Machine-learning estimates for possibly hypothetical materials (not first-principles results):

RhIrSb2Se2 (P21, no. 4), carriers: holes | ML-HSE06 with spin-orbit coupling where it matters, averaged at 300 K, over all directions | ⟨mh*⟩ (HSE06): 0.44 m0
Cd3In5FeP3SeS6 (Cm, no. 8), at 300 K | ML-DFT (r2SCAN) | monoisotopic lattice thermal conductivity: 7.0 W/(m·K)
amorphous Si75P25 oxynitride with 68% N | ML-r2SCAN with HSE06's shift (remark: a learned potential made the glass; this method failed a lab check) | predicted optical band gap (Tauc): 4.88 eV
NiSbAsO6 (P-31c, no. 163) | ML-hybrid DFT (HSE06) | predicted bandgap energy: 3.98 eV